Learned estimates of DFT results for materials that may not exist (not first-principles results):

WIr$_{3}$/c-BN(001) interface
functional: ML-r²SCAN
interfacial energy: 4.73 J/m2